Machine-learning estimates, not calculations

Within ML-predicted r2SCAN+rVV10, cubic TiRu (110) on a cubic CuI (110) substrate (remark: this method failed a lab check: work of separation) is found to have a W_sep of 1.62 J/m².
hexagonal TaB₂ (10-11) on a cubic Xe (111) substrate was studied in ML-predicted r2SCAN+rVV10 (remark: this method failed a lab check: work of separation), where its W_sep equals 0.26 J/m².
tetragonal TiAl (001) on a hexagonal WSe₂ (0001) substrate was studied in ML-predicted r2SCAN+rVV10 (remark: this method failed a lab check: work of separation), where its W_sep equals 1.67 J/m².
the Hf (0001)/ReB₂ (10−10) (rhenium diboride structure) interface was studied in ML-predicted r2SCAN+rVV10 (remark: this method has passed no lab check, and failed one on pairs that react), where its W_sep equals 5.47 J/m².
tetragonal MgH₂ (110) on a cubic AgBr (110) substrate was studied in ML-predicted r2SCAN+rVV10, where its W_sep equals 0.56 J/m².
Within ML-predicted r2SCAN+rVV10, cubic LaH₂ (111) on a hexagonal ScTe (10-10) substrate is found to have a W_sep of 0.92 J/m².
Within ML-predicted r2SCAN+rVV10, TaN (11-20) (P-62m) on a TiSi₂ (010) (Fddd) substrate is found to have a W_sep of 2.44 J/m².
Fd-3m HfMo2(110) on Fm-3m KBr(110) was studied in ML-predicted r2SCAN+rVV10 (remark: this method failed a lab check: work of separation), where its W_sep equals 0.68 J/m².
hexagonal LaGa₂ (0001) on a β-W (111) substrate was studied in ML-predicted r2SCAN+rVV10, where its W_sep equals 4.71 J/m².
Ir(001) on In2O3(11−20) (corundum structure) was studied in ML-predicted r2SCAN+rVV10 (remark: this method failed a lab check: a work of adhesion's change between two substrates), where its W_sep equals 2.09 J/m².
Within ML-predicted r2SCAN+rVV10, P-421c Pd4S(001) on I-4 Zr3Te(100) is found to have a W_sep of 4.1 J/m².
Within ML-predicted r2SCAN+rVV10, fcc Pt (100) on an orthorhombic Mo₂C (101) substrate is found to have a W_sep of 4.76 J/m².
hexagonal Tc (0001) on a hexagonal AuSn (10-11) substrate was studied in ML-predicted r2SCAN+rVV10, where its W_sep equals 2.84 J/m².
hexagonal Sr (0001) on an orthorhombic ZrSi (010) substrate was studied in ML-predicted r2SCAN+rVV10, where its W_sep equals 1.74 J/m².
fcc Ag (100) on a rhombohedral RbTbSe₂ (11-20) substrate was studied in ML-predicted r2SCAN+rVV10 (remark: this method failed a lab check: work of separation), where its W_sep equals 0.85 J/m².
Within ML-predicted r2SCAN+rVV10, rock-salt ErAs (100) on a cubic HfN (100) substrate is found to have a W_sep of 1.52 J/m².
the RuAl (110)/YPO₄ (100) (zircon structure) interface was studied in ML-predicted r2SCAN+rVV10 (remark: this method failed a lab check: a work of adhesion's change between two substrates), where its W_sep equals 0.81 J/m².
Within ML-predicted r2SCAN+rVV10, bcc Ta (100) on an anti-ThCr2Si2-type La₂BiO₂ (103) substrate is found to have a W_sep of 2.25 J/m².
tetragonal AlInP₂ (112) [zincblende (110)] on a β-YSF (10-10) substrate was studied in ML-predicted r2SCAN+rVV10, where its W_sep equals 0.82 J/m².
the Ti (0001)/TaN (10−10) (tungsten carbide structure) interface was studied in ML-predicted r2SCAN+rVV10 (remark: this method has passed no lab check, and failed one on pairs that react), where its W_sep equals 4.51 J/m².
P-6m2 MoP(10-11) on Pm-3m BaNbO3(100) was studied in ML-predicted r2SCAN+rVV10, where its W_sep equals 2.34 J/m².
the Ru (0001)/Ta-terminated Ta₂AlC (0001) (211 MAX structure) interface was studied in ML-predicted r2SCAN+rVV10 (remark: this method has passed no lab check, and failed one on pairs that react), where its W_sep equals 5.97 J/m².
Within ML-predicted r2SCAN+rVV10, orthorhombic LiC (101) on an orthorhombic SrSi₆N₈ (010) substrate is found to have a W_sep of 0.9 J/m².
Pm-3m ThRh3(100) on R-3c AlF3(10-14) was studied in ML-predicted r2SCAN+rVV10 (remark: this method failed a lab check: work of separation), where its W_sep equals 0.85 J/m².